Note: every value here is a machine-learned estimate of the named method's result; none was calculated or measured. Some random noise has been added.

Based on ML-predicted HSE06, the neutral-pair binding energy for InP (F-43m) containing C on the In sublattice and the O_P substitutional defect as nearest neighbours is estimated at 0.9 eV.
Property: defect binding energy (pair and separate parts all uncharged, positive means bound); system: the Au-on-Ge substitution in the first coordination shell of the Mn_Ge substitutional defect in SiGe; ML-predicted HSE06 value: 0.7 eV.
For Mo(110) on orthorhombic perovskite-type LaScO3(001) with 10.7 atoms/nm² of P between them (remark: this method failed a lab check: a work of adhesion's change between two substrates), the separation energy per unit area (after relaxation, impurity kept on the side that minimizes the energy) at the ML-predicted r2SCAN+rVV10 level of theory is 1.3 J/m².
For SiGe, ordered as zinc blende (the real alloy is random) containing N at a site normally held by Ge and the N_Ge substitutional defect as nearest neighbours, the defect-pair binding energy (all species neutral, positive for attraction) at the ML-predicted HSE06 level of theory is 1.3 eV.
In the case of a cluster of four Al substituted next to a vacancy in Ge, the total binding energy (neutral cluster relative to all its separate neutral parts, positive if bound) from ML-predicted HSE06 is about 2.4 eV.
The ML-predicted r2SCAN prediction for the relaxed work of separation (impurity left on the energetically preferred surface) of the Au(001)/O-ended delafossite-type PtCoO2(0001) junction incorporating a sheet density of 1.1e15 Cl atoms per cm² (remark: not checked against measurements) is about 0.1 J/m2.
For the pair stabilization energy (energy saved by combining two neutral defects into a neutral complex) of Br occupying one O site directly beside the Zn interstitial in tetragonal SrTiO3, ML-predicted HSE06 yields -0.25 eV.
If ML-predicted r2SCAN is used for the W(110)/ZrN(001) (rock salt structure) junction incorporating an amount of N equivalent to 0.92 ML (remark: not checked against measurements), the resulting relaxed separation work (lower of the values for leaving the impurity on the film or on the substrate) is about 2.48 J/m².
Next is an empty Cu lattice site adjacent to the Si_O substitutional defect in cuprite Cu2O, where ML-predicted HSE06 puts the pairing energy (isolated neutral defects minus neutral pair, positive if bound) at 1.0 eV.
System: interstitial Pd at the interface of Si(110) with an overlayer of V3Si (remark: an idealized interface); functional: ML-predicted r2SCAN; segregation energy (minimum dopant energy over interface sites minus its energy within the semiconductor): -1.4 eV.
Applied to Sc(0001) in contact with Ta-ended CuAl2-type Ta2B(001) across an interface containing an amount of B equivalent to 1/4 ML (remark: not checked against measurements), ML-predicted r2SCAN gives the impurity-modified work of separation as 3.9 J/m².
The ML-predicted HSE06 functional places the binding energy (energy released when two neutral defects form a neutral pair) for the first-neighbour pair formed by an extra Sc atom between lattice sites and Ge on a host lattice site in silicon at 0.6 eV.
As for the Ag interstitial at the interface of Si(001) with an overlayer of PdGe (MnP type) (remark: an idealized interface), the interfacial segregation energy (energy at the preferred interface site, taking the semiconductor interior as zero) with ML-predicted r2SCAN comes out at about -2.2 eV.
